At the ML-r2SCAN+rVV10 level, orthorhombic CsAg₂I₃ [Pnma, orthorhombic] shows a valence-band hole effective mass of 1.97 mₑ.
According to ML-r2SCAN with HSE06 band edges, the InAlAs₂(110)/Pt₇Cu interface (remark: this method failed a lab check) has a Schottky barrier height for electrons of 0.55 eV.